RaFeO3 (10-1) surface (space group P21, #4) by ML-RPBE => DFT-RPBE adsorption energy E_ads of Cl -0.08 eV
ditungsten boride (001) surface (space group I4/mcm, #140) by ML-RPBE => DFT-RPBE adsorption energy E_ads of N -2.12 eV
GeTe5 (013) surface (space group P2/m, #10) by ML-r²SCAN => r2SCAN Ead(H2O) -0.22 eV
TaCu2Pt (102) surface (space group I4/mmm, #139) by ML-RPBE => energy of adsorption of CH3 (GGA-RPBE) 0.26 eV
Ti3GaN (space group Cmcm), (021) surface by ML-RPBE => DFT-RPBE adsorption energy E_ads of Cl -2.53 eV
NiCu2Zn (111) surface (space group P4/mmm, #123) by an ML model of the study of adsorption in HSE06+D4 (starting from r2SCAN's structures) => energy change on oxygen adsorption using the HSE06 hybrid functional with Grimme's D4 dispersion 0.70 eV
MgHf3O (010) surface (space group Cmcm, #63) by ML-RPBE => DFT-RPBE adsorption energy E_ads of H -0.80 eV
Lu9In2MoN3 (102) surface (space group P-42m, #111) by ML-RPBE => DFT-RPBE adsorption energy E_ads of H -1.00 eV
Y2Ni9Ga (131) surface (space group Cmmm, #65) by ML-RPBE => DFT-RPBE adsorption energy E_ads of N -0.65 eV
Mg5Zn3Hg2S10 (11-2) surface (space group C2/m, #12) by ML-r²SCAN => ΔE_S* (r2SCAN) 0.39 eV
Sc2Al3Ag (space group P63/mmc), (10-12) surface by ML-RPBE => energy of adsorption of CO (GGA-RPBE) -1.52 eV
La2CuSe (150) surface (space group Cmcm, #63) by an ML model of the study of adsorption in HSE06+D4 (starting from r2SCAN+rVV10's structures) => energy change on oxygen adsorption using the HSE06 hybrid functional with Grimme's D4 dispersion -2.60 eV
Ti3SbTe2 (111) surface (space group Fmm2, #42) by ML-RPBE => DFT-RPBE adsorption energy E_ads of H -0.59 eV
Er2Zn11Si6 (10-11) surface (space group R-3m, #166) by ML-RPBE => DFT-RPBE adsorption energy E_ads of H -0.15 eV
Ni5Pd2Pt5 (100) surface (space group C2/m, #12) by an ML model of the study of adsorption in HSE06 (starting from r2SCAN+rVV10's structures) => energy of oxygen adsorption with the Heyd–Scuseria–Ernzerhof (HSE06) functional 1.09 eV
CaSc5In3 (11-22) surface (space group P63/mcm, #193) by an ML model of the study of adsorption in HSE06+D4 (starting from r2SCAN's structures) => E_ads of OH (HSE06+D4) -2.94 eV
Hf5V5Co2Si3 (211) surface (space group I4/mmm, #139) by ML-r²SCAN => r2SCAN Ead(CO) -3.42 eV
Sn4Te4Se (001) surface (space group C2/m, #12) by ML-RPBE => DFT-RPBE adsorption energy E_ads of O 1.32 eV
NaCaIn2S4 (space group Imma), (211) surface by an ML model of the study of adsorption in HSE06+D4 (starting from r2SCAN's structures) => E_ads of CO (HSE06+D4) -0.49 eV
Ti3SeC2 (0001) surface (space group P63/mmc, #194) by ML-r²SCAN => r2SCAN Ead(OH) -2.37 eV
AlGeS (space group R-3m), (0001) surface by ML-RPBE => DFT-RPBE adsorption energy E_ads of H 1.37 eV
La2Co3NiB4 (041) surface (space group C222, #21) by ML-RPBE => DFT-RPBE adsorption energy E_ads of O -1.96 eV
Y5In24 (space group I4/m), (001) surface by ML-RPBE => energy of adsorption of OH (GGA-RPBE) -0.66 eV
Al27AsP26 (space group I41/a), (112) surface by an ML model of the study of adsorption in HSE06+D4 (starting from r2SCAN+rVV10's structures) => energy change on oxygen adsorption using the HSE06 hybrid functional with Grimme's D4 dispersion -0.22 eV
Pr2Co2Al (space group C2/c), (10-1) surface by ML-r²SCAN => ΔE_H* (r2SCAN) -0.85 eV
La13Ag2 (010) surface (space group P-1, #2) by ML-r²SCAN => ΔE_N* (r2SCAN) -2.97 eV
lithium zinc bromide (20-1) surface (space group C2/m, #12) by an ML model of the study of adsorption in HSE06+D4 (starting from r2SCAN+rVV10's structures) => energy change on hydrogen adsorption using the HSE06 hybrid functional with Grimme's D4 dispersion 1.81 eV
rhodium monotelluride (0001) surface (space group R-3m, #166) by ML-RPBE => DFT-RPBE adsorption energy E_ads of H 0.56 eV
IrPtSc2 (110) surface (space group Fm-3m, #225) by ML-RPBE => DFT-RPBE adsorption energy E_ads of H -0.64 eV
Fe9Ni3B4 (110) surface (space group P1, #1) by ML-RPBE => DFT-RPBE adsorption energy E_ads of O -0.75 eV
CeCuAgIn (110) surface (space group F-43m, #216) by ML-r²SCAN => r2SCAN Ead(H2O) -0.84 eV
molybdenum diarsenide (110) surface (space group I4/mmm, #139) by ML-r²SCAN => ΔE_O* (r2SCAN) 0.29 eV